Learned estimates of DFT results for known or invented materials (not simulated directly).

* Fr6Th3Cu3F26 [Ima2]: ML-r2SCAN and HSE06 static relative permittivity 9.1